Machine-learned estimates follow: all values approximate what the named method would give, and none is a calculation or measurement. Some random noise has been added.

Surrogate r2SCAN interfacial dopant segregation energy for Al at a site normally held by Si at the buried interface of HfSi (FeB type)-covered SiGe(110) (remark: an idealized interface): about -0.70 eV.
Entry for Rh(111) in contact with Li3PO4(110) (lithiophosphate structure) across an interface containing Zr at an areal density of 13.0 nm^-2 (remark: not checked against measurements): surrogate r2SCAN work of separation (relaxed, with the impurity staying on whichever surface gives the lower energy) = 0.69 J/m².
For the IrGa/Si(110) interface with the C-on-Si substitution (remark: an idealized interface), we find the surrogate r2SCAN minimum segregation energy (interface minus semiconductor interior, at the most favourable site) to be about -0.5 eV.
Turning to the first-neighbour pair formed by substitutional Re on the Ge site and the B-on-Ge substitution in SiGe (F-43m), the surrogate HSE06 pair binding strength (energy by which the neutral pair lies below its separate neutral constituents) amounts to about 0.20 eV.
According to surrogate HSE06, the binding energy for interstitial S and one Sc atom in place of a host Al atom in adjacent positions in the Al2O3 (C2/m) lattice (remark: all defects neutral) equals 1.15 eV.
Question: For a defect pair in zinc-blende ZnSe with a single Ti atom replacing Zn next to the N_Se substitutional defect, what is the neutral-state binding energy in surrogate HSE06? Answer: 3.5 eV.
Property: pair stabilization energy (energy saved by combining two neutral defects into a neutral complex); system: the first-neighbour pair formed by one Ti atom in place of a host Ge atom and Mo on the Ge sublattice in germanium; surrogate HSE06 value: 0.78 eV.
Method: surrogate r2SCAN; property: relaxed separation energy per unit area; structure: the In(101)/V-ended aluminium diboride-type VB2(0001) interface after the addition of a sheet density of 4.3e14 C atoms per cm² (remark: not checked against measurements); value: 1.8 J/m2.
Q: What is the surrogate r2SCAN+rVV10 work of separation after relaxation for the Al(111)/calcium hexaboride-type LaB6(111) junction incorporating F impurities at 4.5e14 cm⁻² (remark: this method has passed no lab check, and failed one on pairs that react)? A: about 0.79 J/m2.
The surrogate HSE06 data give the neutral-state binding energy for SiGe with an interstitial Cu atom sitting right next to substitutional As on the Ge site as -0.2 eV.
In the case of an interface between NbGe2 and Si(001) containing interstitial N (remark: an idealized interface), the dopant segregation energy (positive if the dopant prefers the semiconductor interior to every interface site) from surrogate r2SCAN is about -1.79 eV.
